# ML estimates for known or invented materials (not simulated directly)

ML-r2SCAN+rVV10 gives monoclinic LaBa3S4 (#13) (remark: without LO-TO splitting) a highest Γ-point phonon frequency of 237 cm^-1.
ML-r2SCAN+rVV10 predicts that a (0 3 1) slab of orthorhombic Ca3Se2S (#71) has an ionization energy of 5.00 eV.
ML-r²SCAN gives crystalline Ag3Nb deposited on amorphous ZrO2 (remark: a learned potential made the glass; this method failed a lab check) a WF_eff of 3.88 eV.
ML-r2SCAN+rVV10 predicts that amorphous Pb52Bi48 oxide (remark: a learned potential made the glass) has a formation energy of -1.23 eV per atom.
ML-r2SCAN+rVV10 predicts that orthorhombic Bi2Ta4Hf2Na (#47) has a compression modulus of 74 GPa.
ML-HSE predicts that silicon yttrium oxide glass (Si0.83Y0.17O1.915) (remark: a learned potential made the glass) has a predicted Eg (with band tails) of 6.00 eV.
ML-r2SCAN+rVV10 gives I4/mcm Ba3SiO5(112) on P42/mnm SnO2(110), fit 2 (remark: this method failed a lab check) a work of separation per unit area of 1.06 J m-2.
ML-RPBE predicts that a (2 2 -1) slab of monoclinic Fe3S4 (#12) has an E_ads(S) from RPBE of 0.42 eV.
ML-HSE06 with spin–orbit coupling gives In0.125Ga0.875As0.4375P0.5625/Si0.75Ge0.25 on InP(001) (remark: this method failed a lab check) a barrier height for holes going from the first layer to the second layer of -0.16 eV.
ML-r2SCAN+rVV10 predicts that a dilute S solute in Sb (R-3m) has a solution energy referenced to the solute's elemental chemical potential of 0.23 eV.
ML-r2SCAN with HSE06 band edges gives Fe on a 3C-SiC (100) substrate (remark: this method failed a lab check) an n-SBH of 0.42 eV.
ML-r2SCAN+rVV10 predicts that triclinic C12H12N2O4V2 (#2) has a CBM effective mass of 10.5 mₑ.
ML-r2SCAN+rVV10 gives silicon boron strontium tin oxide glass (Si0.7B0.16Sr0.08Sn0.06O1.84) (remark: a learned potential made the glass) a mass density of 2.63 g/cc.
ML-r²SCAN gives a (2 1 0) slab of cubic Cu5La (#216) an E_surf of 1.23 J m-2.
ML-r2SCAN+rVV10 gives orthorhombic TcMoSr (#63) a predicted band gap Eg of 0.00 eV.
ML-r²SCAN predicts that an amorphous SiO2/HfO2 stack with an oxide layer whose cations are 75% tantalum and 25% lead (remark: a learned potential made the glass; this method failed a lab check; the HfO2 is largely crystalline) has a Vth change of -0.377 V.